Surrogate-model predictions (not calculations)

With ML-DFT-r2SCAN, we obtain for the FeB4/ZnO(000-1) interface an energy per unit interface area of 0.7 J m-2.

Calculations on the NiGa/GaSb(001) interface with ML-DFT-r2SCAN yield an energy per unit interface area of 0.9 J m-2.

Calculations on YPt3 on InAlP2(001) with ML-DFT-r2SCAN yield an energy per unit interface area of 0.0 J m-2.

Calculations on the V2AlC/BAs(110) interface with ML-DFT-r2SCAN yield an energy per unit interface area of 0.9 J m-2.

Calculations on BeCo on AlN(10-10) with ML-DFT-r2SCAN yield an energy per unit interface area of 2.4 J m-2.

Calculations on NbCrN on GaSb(001) with ML-DFT-r2SCAN yield an energy per unit interface area of 0.5 J m-2.

Calculations on the Yb3Ge5/AlSb(001) interface with ML-DFT-r2SCAN yield an energy per unit interface area of 0.3 J m-2.

With ML-DFT-r2SCAN, we obtain for the Tb/GaN(0001) interface an energy per unit interface area of -2.9 J m-2.